Crystal & Method & Remark & Work of separation W_sep [J/m2] \\
\hline
bilayer TaS₂Cl₂ & ML-r2SCAN+rVV10 & this method failed a lab check & 0.228 \\
bilayer ZrGeTe₄ & ML-r2SCAN+rVV10 & this method failed a lab check & 0.347 \\